face-centered cubic Pt (100)/face-centered cubic Au (111) by ML-r2SCAN+rVV10 -> shortest interfacial contact distance 2.68 angstrom
InBeMg (Amm2, no. 38) by ML-DFT-r2SCAN -> elastic constant C66 33.3 GPa